# Learned estimates of DFT results

[ML-r2SCAN+U] Ba4 Co1 Fe3 O8 (space group P42/mmc, tetragonal), 300 K: lattice thermal conductivity along the c axis = 2.98 W/m-K
[ML-DFT-r2SCAN] In2 Se3 Zn1 (space group R3m, rhombohedral), 300 K: lattice thermal conductivity along the c axis = 1.48 W/m-K
[ML-DFT-r2SCAN] O1 P1 Y1 Zn1 (space group P4/nmm, tetragonal), 300 K: lattice thermal conductivity along the c axis = 4.0 W/m-K
[ML-r2SCAN+U] F6 Hf1 Mn1 (space group R-3, rhombohedral), 300 K: lattice thermal conductivity along the c axis = 2.02 W/m-K
[ML-DFT-r2SCAN] Ga1 Rb1 S3 (space group P21/c, monoclinic), 300 K: lattice thermal conductivity along the c axis = 0.64 W/m-K
[ML-r2SCAN+rVV10] Ag3 Nb1 Se2 Te2 (space group Cmm2, orthorhombic), 300 K: lattice thermal conductivity along the c axis = 1.91 W/m-K
[ML-r2SCAN+rVV10] In1 K1 S2 (space group P63/mmc, hexagonal), 300 K: lattice thermal conductivity along the c axis = 2.22 W/m-K
[ML-DFT-r2SCAN] LiSr3RuO6 (space group R-3c), at 300 K: lattice thermal conductivity along the c axis = 3.32 W/m-K